Pb2MnTiO6 (space group P4mm)
functional: ML-DD-RSH-CAM with spin-orbit coupling
predicted band gap: 2.89 eV

Cr₂MoO₆ (space group P2₁/c, No. 14)
functional: ML-DFT (r2SCAN)
static dielectric constant: 23.5

barium hexafluorotitanate (space group R3̄, No. 148)
functional: ML-DFT (r2SCAN)
mean electron effective mass: 24.1 m_e

RuAl(110) on MgO(001) (rock salt structure)
functional: ML-r²SCAN+rVV10 with HSE06 band edges
electron barrier: 3.46 eV

InS₆Y₃(130) (space group Cmc2₁, No. 36), from the bulk band edges
functional: ML-r²SCAN+rVV10
ionization energy: 6.06 eV

non-crystalline 55ZnO–30ZrO₂–15TeO₂ (mol%)
functional: ML-DFT (r2SCAN)
remark: a learned potential made the glass
static dielectric constant: 17.6

non-crystalline 45CaO–37SiO₂–18TeO₂ (mol%)
functional: ML-r²SCAN+rVV10
remark: a learned potential made the glass
Young's modulus: 63 GPa

β-gallia-structured Ga₂O₃(010) with a Pt₃Sn(111) overlayer
functional: ML-r²SCAN+rVV10
remark: this method failed a lab check
work of separation: 1.70 J/m²

FeInMgO₈Rh(010) (space group Cm, No. 8)
functional: ML-DFT (r2SCAN)
surface energy: 0.94 J/m2

diindium tritelluride(110) (space group I4₁/amd, No. 141), from the bulk band edges
functional: ML-hybrid DFT (HSE06)
ionization energy: 5.58 eV

AuIn₂S₉ (space group P4/mmm, No. 123)
functional: ML-DFT (r2SCAN)
predicted band gap: 0.00 eV

RuIr2O7 (space group I4/mmm)
functional: ML-r²SCAN+rVV10
bulk modulus: 244 GPa

SiC(110) (F4̄3m)/BeSe(110) interface
functional: ML-r²SCAN+rVV10 with HSE06 band edges
valence offset (film less substrate): -0.27 eV

In0.9375Al0.0625As0.75Sb0.25/Al0.25Ga0.75As0.1875Sb0.8125 on GaSb(001)
functional: ML-HSE06 + spin-orbit coupling
remark: this method failed a lab check
electron barrier from the first layer into the second: 0.75 eV

NaNbO3 (space group R-3), (10-14) surface, from the bulk band edges
functional: ML-DFT (r2SCAN)
ionization energy: 7.55 eV

AsBaS₄Tl (space group P2₁/m, No. 11)
functional: ML-r²SCAN+rVV10
bulk modulus: 24.9 GPa

Li₂Se₅Sn₂Sr₂ (space group P3̄m1, No. 164)
functional: ML-evGW0
predicted band gap: 1.75 eV

As₂BiLaO₈ (space group I4̄m2, No. 119)
functional: ML-DFT (r2SCAN)
static dielectric constant: 20.6

GdI₆Sb(301̄) (space group C2, No. 5), from the bulk band edges
functional: ML-hybrid DFT (HSE06)
ionization energy: 6.68 eV

amorphous Zr66Nb34
functional: ML-DFT (r2SCAN)
remark: a learned potential made the glass
density: 7.08 g/cm³

Ga₂N₂Yb (space group P6₃/mmc, No. 194)
functional: ML-DFT (r2SCAN)
predicted band gap: 0.00 eV

Mo₁₅O₆₄WZr₈ (space group Cm, No. 8)
functional: ML-r²SCAN, quasi-harmonic to first order
mean linear thermal expansion at 300 K by r2SCAN: 6.7 10⁻⁶/K

Fe2GeSi (space group Pmn21), Ge and Si on each other's sites, charge: 0
functional: ML-DFT (r2SCAN)
energy to exchange two nearby atoms: 0.01 eV

O₈Pb₃Sb₂ (space group C2, No. 5)
functional: ML-DFT (r2SCAN)
static dielectric constant: 28.2